Surrogate-model predictions

Crystal & Symmetry & Case & Theory & Result \\
\hline
diamond cubic Si & - & Zn replacing a Si atom beside substitutional Au on the Si sublattice & estimated HSE06 & binding energy (positive if they attract) (Au_Si(0) + Zn_Si(-1) → Au_Si–Zn_Si(-1)) 1.61 eV \\
3C-SiC & - & nearest-neighbor pair of an extra, interstitial Be atom and substitutional As on the C sublattice & ML-HSE06 & neutral binding energy 0.35 eV \\
monoclinic HfO2 & - & substitutional As on the Hf site and Ti occupying one Hf site on neighbouring sites & ML-predicted HSE06 & binding energy (positive if they attract) (Fermi level at the host's own trapped hole's level) 0.25 eV \\
alpha-quartz SiO2 & P3221 & complex of a Ba_Si substitution and a gallium atom occupying a silicon site & ML-predicted HSE06 & binding energy with pair and constituents neutral 1.96 eV \\
wurtzite AlN & - & H at an interstitial site immediately neighbouring Fe at a site normally held by Al & estimated HSE06 & fixed-charge binding energy (q = -1) 0.58 eV \\
monoclinic ZrO2 & - & interstitial O beside La in place of one Zr atom & estimated HSE06 & binding energy evaluated at the host's own trapped hole's level 0.66 eV \\
hexagonal GaN & - & Ca_Ga-Na_i pair & estimated HSE06 & energy lowering upon pairing, Ca_Ga(-1) + Na_i(+1) → Ca_Ga–Na_i(0) 0.61 eV \\
SiGe, ordered as zinc blende (the real alloy is random) & - & As on Si's site next to H on Ge's site & surrogate HSE06 & binding energy (positive if they attract) (Fermi level at mid-gap) 0.72 eV \\
β-Ga2O3 & - & Mn_Ga substitution paired with Sn replacing a Ga atom & ML-estimated HSE06 & binding energy (positive if they attract) (Mn_Ga(-1) + Sn_Ga(+1) → Mn_Ga–Sn_Ga(0)) 0.4 eV \\
θ-Al2O3 & C2/m & Hf on Al's site next to La on Al's site & surrogate HSE06 & binding energy of the complex formed via Hf_Al(+1) + La_Al(0) → Hf_Al–La_Al(+1) 0.21 eV \\
hafnon (HfSiO4) & - & 1NN complex of one C atom in an interstitial position with a vacant O site & surrogate HSE06 & binding energy in the neutral charge state 2.74 eV \\
rutile SnO2 & - & Al on Sn's site next to Ca on Sn's site & ML-HSE06 & binding energy (attraction positive) for Al_Sn(-1) + Ca_Sn(-1) → Al_Sn–Ca_Sn(-2) 0.26 eV \\
rhombohedral LaAlO3 & R-3c & B on Al's site next to W on Al's site & estimated HSE06 & complex binding energy for total charge +4 -0.15 eV \\
HfZrO4 & Pc & Fe on the Hf sublattice in the first coordination shell of a single K interstitial, an ordered alloy & surrogate HSE06 & energy lowering upon pairing, Fe_Hf(-2) + K_i(-1) → Fe_Hf–K_i(-3) 1.12 eV \\
diamond-cubic Ge & Fd-3m & Al at a site normally held by Ge immediately neighbouring Zn on the Ge sublattice & estimated HSE06 & complex binding energy for total charge -2 -0.41 eV \\
zircon, ZrSiO4 & - & complex of the F_O substitutional defect and Sc occupying one Si site at nearest-neighbour separation & ML-estimated HSE06 & binding energy associated with F_O(-1) + Sc_Si(-1) → F_O–Sc_Si(-2) 0.08 eV \\